Estimates for ideal, clean interfaces

Task: estimate the ML-predicted r2SCAN+rVV10 result for the oP$_{10}$-CrB$_{4}$(100)/orthorhombic PtGe$_{2}$(110) interface.
Answer: interface separation energy 3.12 J/m²

Q: What does ML-predicted r2SCAN+rVV10 give for the rutile-type SiO$_{2}$(100)/TiN(001) interface (remark: this method failed a lab check: a work of adhesion's change between two substrates)?
A: The work of interfacial separation per unit area is 0.58 J/m².

Task: estimate the ML-predicted r2SCAN+rVV10 result for the AlB2-type YSi$_{2}$(10$\bar{1}$0)/orthorhombic ZnSb(100) interface (remark: this method failed a lab check: work of separation).
Answer: interface separation energy 0.82 J/m²

Task: estimate the ML-predicted r2SCAN+rVV10 result for the layered antiperovskite Na$_{4}$OI$_{2}$(001)/orthorhombic Si$_{2}$CN$_{4}$(100) interface.
Answer: interface separation energy 0.41 J/m²

Q: What does ML-predicted r2SCAN+rVV10 give for I4/mcm Ta2B(101) on Pm-3m YbHg(110)?
A: The interface separation energy is 2.62 J/m².

Task: estimate the ML-predicted r2SCAN+rVV10 result for the monoclinic TiO(20$\bar{1}$)/cubic CuI(110) interface (remark: this method failed a lab check: work of separation).
Answer: interface separation energy 1.26 J/m²

Q: What does ML-predicted r2SCAN+rVV10 give for the rhombohedral Ga$_{3}$PO$_{7}$(11$\bar{2}$0)/cubic KBr(100) interface?
A: The interface separation energy is 1.13 J/m².

Task: estimate the ML-predicted r2SCAN+rVV10 result for the cubic Fe(110)/hexagonal ZnS(10$\bar{1}$0) interface (remark: this method failed a lab check: work of separation).
Answer: interface separation energy 1.71 J/m²

Q: What does ML-predicted r2SCAN+rVV10 give for Pm-3m Ti3InN(111) on Fm-3m Th(111)?
A: The interface separation energy is 2.79 J/m².

Task: estimate the ML-predicted r2SCAN+rVV10 result for the hexagonal NbB$_{2}$(0001)/hexagonal ZrNi$_{3}$(10$\bar{1}$1) interface.
Answer: interface separation energy 5.41 J/m²

Task: estimate the ML-predicted r2SCAN+rVV10 result for the cubic TiC(100)/cubic ZnSe(110) interface (remark: this method failed a lab check: work of separation).
Answer: interface separation energy 0.5 J/m²

Task: estimate the ML-predicted r2SCAN+rVV10 result for the fcc Rh(111)/monoclinic YTaO$_{4}$(010) interface (remark: this method failed a lab check: work of separation).
Answer: interface separation energy 1 J/m²

Task: estimate the ML-predicted r2SCAN+rVV10 result for the orthorhombic BaAg$_{2}$(121)/NaCl-type ThGe(100) interface.
Answer: interface separation energy 1.38 J/m²

Task: estimate the ML-predicted r2SCAN+rVV10 result for Cmcm ZrSi(111) on Pnma Ni3B(010).
Answer: interface separation energy 4.27 J/m²

Q: What does ML-predicted r2SCAN+rVV10 give for the AlB2-type ThNi$_{2}$(0001)/orthorhombic Cu$_{2}$GeTe$_{3}$(121) interface?
A: The interface separation energy is 2.76 J/m².

Task: estimate the ML-predicted r2SCAN+rVV10 result for the bcc Li(110)/rhombohedral KNdTe$_{2}$(10$\bar{1}$4) interface (remark: this method failed a lab check: work of separation).
Answer: interface separation energy 0.7 J/m²

Q: What does ML-predicted r2SCAN+rVV10 give for the KCl(110)/Cu(001) interface (remark: this method failed a lab check: a work of adhesion's change between two substrates)?
A: The work of interfacial separation per unit area is 0.54 J/m².

Task: estimate the ML-predicted r2SCAN+rVV10 result for the tetragonal FeNi(100)/orthorhombic YSi(001) interface.
Answer: interface separation energy 2.84 J/m²

Task: estimate the ML-predicted r2SCAN+rVV10 result for BaNiO3 (11-20) on top of Sr4P2O (001).
Answer: interface separation energy 1.41 J/m²

Task: estimate the ML-predicted r2SCAN+rVV10 result for the cubic RuAl(100)/orthorhombic YGe(010) interface.
Answer: interface separation energy 3.97 J/m²

Task: estimate the ML-predicted r2SCAN+rVV10 result for the cubic SrN$_{2}$O$_{6}$(100)/tetragonal WO$_{3}$(001) interface.
Answer: interface separation energy 0.7 J/m²

Q: What does ML-predicted r2SCAN+rVV10 give for Pm-3m LaZn(100) on C2221 Y3TaO7(010) (remark: this method failed a lab check: work of separation)?
A: The interface separation energy is 1.42 J/m².

Task: estimate the ML-predicted r2SCAN+rVV10 result for the orthorhombic CrB(010)/cubic Ir(100) interface.
Answer: interface separation energy 5.92 J/m²

Task: estimate the ML-predicted r2SCAN+rVV10 result for the rhombohedral Ni$_{3}$Se$_{2}$(10$\bar{1}$1)/cubic PrN(100) interface (remark: this method failed a lab check: work of separation).
Answer: interface separation energy 1.1 J/m²